Machine-learning estimates, not calculations

| Crystal | Case | Functional | Remark | Transition level above valence band (+3/+1) [eV] |
|---|---|---|---|---|
| alpha-Al2O3 | Ca_Al-S_O complex | surrogate HSE06 | shallow levels aren't counted | 1.53 |